Estimated by a model fitted to DFT

[ML-estimated HSE06] wurtzite AlN (P63mc), Ca on Al's site next to Na on Al's site: pair binding energy (Ca(Al)^× + Na(Al)^× → (Ca(Al)–Na(Al))^×, energy released on pairing) = 0.69 eV